Surrogate-model predictions

Compound; Functional; Remark; Work of separation [J/m²]
hexagonal YCu5(10-10)/cubic TaIr3(100) interface; ML-estimated r2SCAN+rVV10; -; 4.4
P63/mmc Ti3AlC2(0001) on C2/m MnPS3(001); ML-estimated r2SCAN+rVV10; this method failed a lab check: work of separation; 3.3
orthorhombic Mo2C(101)/cubic Rb2TeCl6(111) interface; ML-estimated r2SCAN+rVV10; this method failed a lab check: work of separation; 1.7
bcc V(110)/A15 Nb3Au(111) interface; ML-estimated r2SCAN+rVV10; -; 4.3
K(110)/Sr2TiO4(001); ML-estimated r2SCAN+rVV10; this method failed a lab check: a work of adhesion's change between two substrates; 0.3
orthorhombic PtSi(100)/α-Pt2Si(112) interface; ML-estimated r2SCAN+rVV10; -; 2.8
Im-3m Mo(100) on P6/mmm SrPd5(0001); ML-estimated r2SCAN+rVV10; -; 4.4
Fm-3m Pt(100) on Fm-3m Ir(100); ML-estimated r2SCAN+rVV10; -; 6
rhombohedral Ti5Al2C3(0001)/orthorhombic SrSn(001) interface; ML-estimated r2SCAN+rVV10; -; 1.9
orthorhombic InS(100)/orthorhombic SrBi2Ta2O9(100) interface; ML-estimated r2SCAN+rVV10; -; 0.4
Pnma SrGd2O4(001) on Fm-3m Rb2O(100); ML-estimated r2SCAN+rVV10; -; 0.6
TaN(10-11) [P-62m]/hexagonal Ni3N(11-21) interface; ML-estimated r2SCAN+rVV10; -; 3.5
PbFCl-type CaHBr(001)/tetragonal SrS2(112) interface; ML-estimated r2SCAN+rVV10; -; 0.3
rhombohedral LaCuO3(11-20)/hexagonal Zn(0001) interface; ML-estimated r2SCAN+rVV10; -; 1.8
Pmmn TaNi3(010) on Fm-3m Au(110); ML-estimated r2SCAN+rVV10; -; 3.8
kesterite Cu2ZnSnS4(100)/spinel MgIn2S4(100) interface; ML-estimated r2SCAN+rVV10; -; 1